ML-r2SCAN+rVV10 predicts that the (001) surface plane of tetragonal Co3GaSn2Sr (P4/nmm) has a work function of 2.22 eV.